Q: What does ML-r2SCAN and r2SCAN+rVV10 give for Ag$_{7}$Cr$_{6}$Nb$_{5}$S$_{25}$ (space group No. 62)?
A: The total (electronic + ionic) dielectric constant is 13.6.

Q: What does ML-r2SCAN and r2SCAN+rVV10 give for BaCu$_{2}$S$_{3}$Sr (space group No. 5)?
A: The total (electronic + ionic) dielectric constant is 13.0.

Task: estimate the ML-r2SCAN result for SrBi6O4(PO4)4 (space group P-1).
Answer: total (electronic + ionic) dielectric constant 33.8

Task: estimate the ML-r2SCAN+U and HSE06 result for IrCoCr2O6 (space group R3).
Answer: total (electronic + ionic) dielectric constant 12.4